Source of all values: a machine-learned model estimating the named method's output, not calculations or measurements. Some random noise has been added.

Evaluating the work of separation (relaxed separated slabs minus the joined interface, per unit area, with the impurity on its preferred side) for the Zn(0001)/SiO2(100) (rutile structure) interface with 9.0e14 B atoms per square centimetre (remark: this method failed a lab check: a work of adhesion's change between two substrates) with ML-predicted r2SCAN+rVV10 gives 0.3 J/m².
The dopant segregation energy that ML-predicted r2SCAN assigns to Mn at an interstitial site at the interface between LaGe (relaxed from COD 7222537) and SiGe(001) (remark: an idealized interface) is about -2.12 eV.
The ML-predicted r2SCAN functional places the dopant segregation energy (best interface site relative to the semiconductor interior, negative if the interface is preferred) for the TiAl (L10)/SiGe(110) interface with Sb on a host lattice site (remark: an idealized interface) at -0.93 eV.
Question: For a layer of Mo(110) on a substrate of rhombohedral perovskite-type LaAlO3(10-14) with H impurities at 6.2e14 cm⁻² sandwiched between them (remark: this method failed a lab check: a work of adhesion's change between two substrates), what is the film-substrate work of separation (including relaxation, with the impurity remaining on the surface where it is more stable) in ML-predicted r2SCAN+rVV10? Answer: 1.6 J/m².
Note that the ML-predicted HSE06 incremental binding energy (separate cluster and interstitial minus the combined complex, all neutral) for an extra Na atom between lattice sites added to the S2V complex in Si (Fd-3m) is about 2.8 eV.
In the case of a layer of CuAu(101) on a substrate of ZnF2(110) (rutile structure) with 1/2 ML of N sandwiched between them (remark: this method failed a lab check: a work of adhesion's change between two substrates), the relaxed film-substrate work of separation from ML-predicted r2SCAN+rVV10 is about 0.4 J/m².
Within the ML-predicted r2SCAN approximation, the dopant segregation energy for Mo3Ge on Si(110) with substitutional N at the interface (remark: an idealized interface) takes the value -1.55 eV.
Result for Ca(111)/Ti-ended Ti2AlC(0001) (211 MAX structure) with Mn at an areal density of 2.1 nm^-2 between film and substrate (remark: not checked against measurements), ML-predicted r2SCAN level, relaxed separation work (lower of the values for leaving the impurity on the film or on the substrate): 2.03 J/m2.
The value we adopt for the ML-predicted HSE06 pair binding energy of the 1NN complex of Fe occupying one Ge site with the V_Ge defect in SiGe (F-43m) (remark: all defects neutral) is about 0.23 eV.
This section concerns delafossite-type PdCoO2(01-12) covered first with O at a dose of 1.9e14 cm^-2 and then with Sn(100) (remark: this method has passed no lab check, and failed one on pairs that react), whose relaxed adhesion energy (work per area to split the interface, minimized over which surface keeps the impurity) in ML-predicted r2SCAN+rVV10 is 1.6 J/m2.
This section concerns baddeleyite-type HfO2(-111) coated with Pt(001), with 3.1e14 atoms/cm² of F at the boundary (remark: this method failed a lab check: a work of adhesion's change between two substrates), whose relaxed adhesion energy (work per area to split the interface, minimized over which surface keeps the impurity) in ML-predicted r2SCAN+rVV10 is 1.5 J/m2.
According to ML-predicted HSE06, the pair binding energy (neutral charge states, negative if unbound) for Si2N2O (Cmc21) with the Pt_i defect sitting right next to one Pt atom in an interstitial position equals about 2.21 eV.
ML-predicted HSE06 predicts the neutral-state binding energy for Ga on the Si sublattice as a nearest neighbour of interstitial Li in SiGe, ordered as zinc blende (the real alloy is random) to be 1.7 eV.
